Surrogate-model predictions

Within ML-predicted r²SCAN+rVV10, a trigonal TiTe2(0001)/hexagonal TaB2(0001) stack is found to have a W_sep of 1.66 J/m².
Within ML-predicted r²SCAN+rVV10, a tetragonal RbAlF4(001)/monoclinic InTaO4(010) stack is found to have a W_sep of 0.24 J/m².
a monoclinic Ga2Se3(010)/rhombohedral SrCN2(01-12) stack was studied in ML-predicted r²SCAN+rVV10, where its W_sep equals 0.89 J/m².
an orthorhombic TiSi(001)/orthorhombic ThS2(001) stack was studied in ML-predicted r²SCAN+rVV10 (remark: this method failed a lab check: work of separation), where its W_sep equals 1.31 J/m².
Within ML-predicted r²SCAN+rVV10, a hexagonal Hf5Si3(0001)/trigonal Nd2O2Se(0001) stack (remark: this method failed a lab check: work of separation) is found to have a W_sep of 1.94 J/m².
a cubic Rh2P(110)/TiSi2(021) [Cmcm] stack was studied in ML-predicted r²SCAN+rVV10, where its W_sep equals 3.03 J/m².
Cmcm NiB(010) on P-6m2 LiPd(10-10) was studied in ML-predicted r²SCAN+rVV10, where its W_sep equals 2.98 J/m².
Within ML-predicted r²SCAN+rVV10, a cubic VIr3(111)/hexagonal C(0001) stack is found to have a W_sep of 0.48 J/m².
Within ML-predicted r²SCAN+rVV10, a cubic PtSn2(110)/orthorhombic Na2PtO2(010) stack (remark: this method failed a lab check: work of separation) is found to have a W_sep of 0.97 J/m².
Within ML-predicted r²SCAN+rVV10, Pm-3m TmMg(110) on P-3m1 Hf2N2S(01-11) (remark: this method failed a lab check: work of separation) is found to have a W_sep of 2.03 J/m².
a cubic RuAl(110)/hexagonal FeSn(10-10) stack was studied in ML-predicted r²SCAN+rVV10, where its W_sep equals 2.58 J/m².
Within ML-predicted r²SCAN+rVV10, a hexagonal NbB2(11-20)/orthorhombic SrCaSn(100) stack (remark: this method failed a lab check: work of separation) is found to have a W_sep of 1.83 J/m².
a monoclinic TaAs2(10-1)/TiSi2(010) [Cmcm] stack was studied in ML-predicted r²SCAN+rVV10, where its W_sep equals 2.29 J/m².
Within ML-predicted r²SCAN+rVV10, I-42d ZnSnP2(101) on I41/amd NbBO4(100) is found to have a W_sep of 0.65 J/m².
Within ML-predicted r²SCAN+rVV10, a hexagonal Os(0001)/hexagonal WSe2(0001) stack (remark: this method failed a lab check: work of separation) is found to have a W_sep of 1.04 J/m².
a tetragonal MgGeAs2(100)/hexagonal GaS(0001) stack was studied in ML-predicted r²SCAN+rVV10, where its W_sep equals 0.26 J/m².
Within ML-predicted r²SCAN+rVV10, a W(110) [Im-3m]/cubic IrAs3(110) stack (remark: this method failed a lab check: work of separation) is found to have a W_sep of 3.29 J/m².
a cubic Li(100)/rhombohedral GaBO3(10-14) stack was studied in ML-predicted r²SCAN+rVV10 (remark: this method failed a lab check: work of separation), where its W_sep equals 1.33 J/m².
I4/mmm TiGa3(001) on P4/nmm ThOSe(001) was studied in ML-predicted r²SCAN+rVV10 (remark: this method failed a lab check: work of separation), where its W_sep equals 0.8 J/m².
Within ML-predicted r²SCAN+rVV10, a hexagonal ThIr5(10-10)/tetragonal AgGaSe2(110) stack (remark: this method failed a lab check: work of separation) is found to have a W_sep of 2.72 J/m².
a tetragonal V3B2(100)/tetragonal Sn(110) stack was studied in ML-predicted r²SCAN+rVV10, where its W_sep equals 2.89 J/m².
Within ML-predicted r²SCAN+rVV10, a tetragonal Li2CN2(101)/rhombohedral MgCN2(11-20) stack is found to have a W_sep of 0.66 J/m².
a monoclinic La2SiO5(100)/orthorhombic Sr2SnS4(010) stack was studied in ML-predicted r²SCAN+rVV10, where its W_sep equals 0.89 J/m².
a tetragonal Pd4Se(100)/orthorhombic Bi2GeO5(100) stack was studied in ML-predicted r²SCAN+rVV10 (remark: this method failed a lab check: work of separation), where its W_sep equals 1.62 J/m².